Estimates, from a fitted model

For each compound: ML-estimated fundamental band gap [electron-volts]; ML-estimated CTE [10⁻⁶/K]; ML-estimated bulk modulus K [GPa]; ML-estimated optical dielectric constant
Pb0.91Sn0.09Se: 0.12, 19.7, 52, 24.4
Rb2As2S6: 2.38, 31.7, 13.4, 4.32
Ba1.812H2.618I0.15Br0.85: 3.07, 20.9, 27.9, 4.13
TaMn2BiO6: 2.17, 8.1, 131, 5.3
EuAg2InSe4: 1.38, 13.9, 48.9, 9.2
La3MnGaTe7: 0.93, 12.2, 40.4, 9.3
MgSrSnO4: 4.54, 9.4, 131, 3.45
Sn1.94Sc0.06SiS4: 2.16, 14.3, 22.8, 7.5
Rb3As0.7P0.3S4: 2.92, 33.1, 18.0, 3.45
KCa0.4B4.6PbO9: 3.15, 18.5, 41.8, 2.94
GaSbTeCl4 (I-4): 2.58, 21.7, 14.7, 4.45
Sm7O5F11 (C2): 6.70, 14.2, 115, 2.95
C10Li9N3: 2.79, 22.3, 43.4, 4.03
RbYCdSe3: 2.53, 18.4, 28.0, 5.2
Cs2Pt0.9Pd0.1I6: 1.21, 41.9, 13.4, 5.4
ZnO0.94S0.06: 3.13, 5.0, 135, 3.75
Ba3Ce2O5F4: 3.63, 12.8, 82, 3.53
Li0.4Na0.6AsSe2: 1.63, 26.5, 22.8, 7.6
Nd2BeSi2O8: 6.78, 8.1, 146, 3.31
Ba1.5Sr0.5Pt3O8: 1.72, 9.7, 115, 5.4
Ag2SiS2.9Se0.1: 2.64, 9.4, 54, 5.8
Cu2GeSe1.98S1.02: 1.15, 10.0, 70, 10.9
K2SrMgTeO5: 3.98, 18.7, 56, 3.20
Mg2.1Cd0.9P2: 1.75, 14.4, 60, 9.2